Machine-learning estimates for materials that may not exist (not first-principles results):

With ML-r2SCAN+rVV10 shifted to the HSE06 gap, we obtain for tetragonal Cs₂TaSBr₅ (No. 107) a birefringence at 589 nm of 0.129.